Machine-learning estimates, not calculations

Q: What does surrogate r2SCAN+rVV10 give for ZnF₂(101) [P4₂/mnm] deposited on InN(101̄0) [P6₃mc]?
A: The interface separation energy is 1.1 J/m^2.

Q: What does surrogate r2SCAN+rVV10 give for ZrO₂(100) [Pca2₁] deposited on CaMoO₄(001) [I4₁/a]?
A: The interface separation energy is 2.2 J/m^2.